formula	space group	system	functional	result
Sr3AlSb3	Cmce	(001) surface	an ML model of the study of adsorption in HSE06 (starting from r2SCAN's structures)	hydrogen adsorption energy calculated with the HSE06 hybrid functional 1.0 eV
orthorhombic distrontium silicide (Sr2Si)	Pnma	(0 1 3) slab	ML-BEEF-vdW, on RPBE's structures	E_ads(O) from BEEF-vdW -2.0 eV